Properties predicted by machine learning

Q: What does ML-r2SCAN+rVV10 with HSE06 band edges give for Sr(111) on Mg-ended KMgF3(001) (cubic perovskite structure)?
A: The electron barrier is 2.0 eV.

Q: What does ML-r2SCAN+rVV10 with HSE06 band edges give for Y₂Si₂O₇(110) covered by Cu(001)?
A: The electron barrier is 2.4 eV.

Task: estimate the ML-r2SCAN+rVV10 with HSE06 band edges result for Sr-terminated SrHfO₃(101) covered by Sb(0001).
Answer: electron barrier 3.8 eV

Q: What does ML-r2SCAN+rVV10 with HSE06 band edges give for MgWO₄(1̄11) covered by Al(111)?
A: The electron barrier is 0.5 eV.

Task: estimate the ML-r2SCAN+rVV10 with HSE06 band edges result for β-gallia-type Ga₂O₃(100) covered by Ta(110).
Answer: electron barrier 0.2 eV

Task: estimate the ML-r2SCAN+rVV10 with HSE06 band edges result for MgCO₃(101̄4) covered by V(110).
Answer: electron barrier 2.2 eV

Q: What does ML-r2SCAN+rVV10 with HSE06 band edges give for KTaO₃(110) covered by Cu(001)?
A: The electron barrier is -0.4 eV.

Q: What does ML-r2SCAN+rVV10 with HSE06 band edges give for BaO-terminated BaSnO₃(001) covered by CuPd(110)?
A: The electron barrier is 0.2 eV.

Task: estimate the ML-r2SCAN+rVV10 with HSE06 band edges result for GaPO₄(011̄2) covered by Sn(100).
Answer: electron barrier 2.4 eV

Q: What does ML-r2SCAN+rVV10 with HSE06 band edges give for Al(111) on CaCO3(10−14) (calcite structure)?
A: The electron barrier is 2.8 eV.

Q: What does ML-r2SCAN+rVV10 with HSE06 band edges give for SnO₂(110) covered by Be(0001)?
A: The electron barrier is -0.4 eV.

Task: estimate the ML-r2SCAN+rVV10 with HSE06 band edges result for KBr(110) covered by Co(0001).
Answer: electron barrier 2.1 eV

Q: What does ML-r2SCAN+rVV10 with HSE06 band edges give for CuAu(101) on Y2Si2O7(110) (thortveitite structure)?
A: The electron barrier is 2.9 eV.

Q: What does ML-r2SCAN+rVV10 with HSE06 band edges give for Ti(0001) on YAlO3(010) (orthorhombic perovskite structure)?
A: The electron barrier is 3.1 eV.

Task: estimate the ML-r2SCAN+rVV10 with HSE06 band edges result for V(110) on BaO-ended BaSnO3(001) (cubic perovskite structure).
Answer: electron barrier -0.7 eV

Task: estimate the ML-r2SCAN+rVV10 with HSE06 band edges result for WO₃(010) covered by Rh(111).
Answer: electron barrier 0.0 eV

Task: estimate the ML-r2SCAN+rVV10 with HSE06 band edges result for Ga(010) on NaTaO3(010) (orthorhombic perovskite structure).
Answer: electron barrier 0.3 eV

Task: estimate the ML-r2SCAN+rVV10 with HSE06 band edges result for NaCl(110) covered by K(110).
Answer: electron barrier 1.0 eV

Task: estimate the ML-r2SCAN+rVV10 with HSE06 band edges result for Nb₂O₅(100) covered by Al(111).
Answer: electron barrier 0.3 eV

Task: estimate the ML-r2SCAN+rVV10 with HSE06 band edges result for ZnO(101̄0) covered by Tl(0001).
Answer: electron barrier 0.0 eV

Q: What does ML-r2SCAN+rVV10 with HSE06 band edges give for Li-terminated LiAlO₂(101) covered by Pb(111)?
A: The electron barrier is 2.8 eV.

Task: estimate the ML-r2SCAN+rVV10 with HSE06 band edges result for La₂SiO₅(100) covered by Os(0001).
Answer: electron barrier 3.1 eV

Q: What does ML-r2SCAN+rVV10 with HSE06 band edges give for CaTiO₃(001) covered by Cu₃Au(111)?
A: The electron barrier is 0.4 eV.

Task: estimate the ML-r2SCAN+rVV10 with HSE06 band edges result for CaF₂(111) covered by Zr(0001).
Answer: electron barrier 2.5 eV

Q: What does ML-r2SCAN+rVV10 with HSE06 band edges give for Sc₂O₃(110) covered by Ag(001)?
A: The electron barrier is 2.4 eV.

Task: estimate the ML-r2SCAN+rVV10 with HSE06 band edges result for AlN(101̄0) covered by Ir(001).
Answer: electron barrier 3.4 eV

Task: estimate the ML-r2SCAN+rVV10 with HSE06 band edges result for Cu(111) on ZrO2(111) (baddeleyite structure).
Answer: electron barrier 1.4 eV

Q: What does ML-r2SCAN+rVV10 with HSE06 band edges give for α-cristobalite-type SiO₂(001) covered by Ru(0001)?
A: The electron barrier is 3.6 eV.

Task: estimate the ML-r2SCAN+rVV10 with HSE06 band edges result for α-cristobalite-type SiO₂(111) covered by Cu₃Au(111).
Answer: electron barrier 4.9 eV

Task: estimate the ML-r2SCAN+rVV10 with HSE06 band edges result for AlF₃(112̄0) covered by Cd(0001).
Answer: electron barrier 1.1 eV

Q: What does ML-r2SCAN+rVV10 with HSE06 band edges give for NaCl(001) covered by Ni(111)?
A: The electron barrier is 2.7 eV.

Q: What does ML-r2SCAN+rVV10 with HSE06 band edges give for Ta(110) on Li3PO4(110) (lithiophosphate structure)?
A: The electron barrier is 3.6 eV.